Surrogate-model predictions for real and hypothetical materials (not simulated directly):

Calculations on a CaBi2/InAlAs2(001) Schottky junction with ML-DFT (r2SCAN) yield an interfacial energy per unit area (γ_int) of -0.26 J/m².
With ML-r2SCAN+rVV10, we obtain for a (130) slab of Rb2BeTe2 (space group Ibam) (from the bulk band edges) an ionisation energy of 3.52 eV.
With ML-r2SCAN+rVV10, we obtain for amorphous Y70Ni30 oxide (remark: a learned potential made the glass) a formation energy of -3.30 eV atom⁻¹.
With ML-HSE06 on a learned potential's paths, we obtain for O migration by the vacancy mechanism in TiGeRuO6 (space group Pmn21) (charge: -2, path: the easiest) an activation energy for migration of 1.30 eV.
With an ML model of the study of a defect (r2SCAN, against HSE06's band edges, with one trapped carrier's self-interaction removed), we obtain for a silver-for-bismuth substitution in β-bismuth trifluoride (remark: further charges may be stable) a defect formation energy at mid-gap under the most favorable growth conditions of -0.59 eV.
Calculations on P vacancy in MgP2 (space group P43212) with ML-r2SCAN with HSE06 band edges (remark: further charges may be stable) yield a (0/−1) defect level above the top of the valence band of 1.31 eV.
With ML-DFT (r2SCAN), we obtain for CdSnF4 (space group Pm) an electron effective mass m* of 0.79 m₀.
Calculations on a (10-1) slab of Cs4Bi2O5 (space group Cm) with ML-DFT (r2SCAN) yield an ionisation energy of 3.49 eV.
With ML-r2SCAN+rVV10 with HSE06 band edges, we obtain for WSSe monolayer (S side down)/graphite (remark: this method failed a lab check) an n-SBH of 0.49 eV.
With ML-r2SCAN+rVV10 with HSE06 band edges, we obtain for C2/m AlNbO4(20-1) on F-43m InP(110) a hole barrier from the film into the substrate of -1.99 eV.
Calculations on a (0001) slab of GaNbO3 (space group P-3) with ML-DFT (r2SCAN) yield an E_surf of 0.04 J/m².
With ML-DFT (r2SCAN), we obtain for the (100) surface of Sr2SnO4 (space group P21/c) (from the bulk band edges) an ionisation energy of 4.82 eV.
With an ML model of a dielectric-dependent hybrid with spin–orbit coupling, we obtain for the SrHfO3/SrSnO3 heterojunction (substrate: SrSnO3(001)) (remark: this method failed a lab check) a hole barrier from the first layer into the second layer of 0.16 eV.
With ML-hybrid DFT (HSE06), we obtain for the (201) surface of Sb2Te3 (space group Pnma) (from the bulk band edges) an ionisation energy of 4.99 eV.
Calculations on a-Lu0.7Ta0.3O1.8 on a MoSe2 monolayer substrate with ML-r2SCAN with hybrid band edges (remark: a learned potential made the glass; this method failed a lab check) yield a conduction band discontinuity (insulator relative to the semiconductor) of 2.29 eV.
Calculations on Sr5Al2Bi6 (space group Pbam) with ML-r2SCAN+rVV10 yield a modulus of rigidity of 21.9 GPa.